ML estimates for known or invented materials.

We ran ML-r2SCAN on LiSr2B5O10 [P-3m1] and found that its hole mass is 3 m_e. When CaNiMoO(PO4)2 [Pnma] is calculated with ML-HSE06, the predicted band gap is 2.1 eV. We ran ML-HSE06 with spin-orbit coupling where it matters, over all directions on monoclinic Cs2 Te2 Zn1 [Cm] (carriers: electrons) and found that its electron effective mass is 0.3 electron masses. When orthorhombic Mg1 Na1 O7 P2 Tl1 [Pna2₁] is calculated with ML-r2SCAN, the electron effective mass is 1.3 electron masses.